At the ML-r²SCAN+rVV10 level, a-Si–Al–B–O–N (32.7 at.% Si, 4.4 at.% Al, 3.2 at.% B, 25 at.% O and 34.6 at.% N) (remark: a learned potential made the glass) shows a density of 2.8 g/cm³. According to ML-r²SCAN, one mercury and one ruthenium atom with their lattice sites swapped in Ru5Hg2B4 in #55 (charge: 0) has an energy to exchange two nearby atoms of 3.1 eV. According to an ML model of the study of adsorption in HSE06 (starting from r²SCAN's structures), the (112) surface of AlOsSc2 in #123 has an adsorption energy of CH3 by HSE06 of -0.3 eV. At the ML-r²SCAN+U level, Ge2MnMoO6 in Fm-3m (at 300 K) shows an isotopically pure lattice thermal conductivity of 3.2 W/(m K).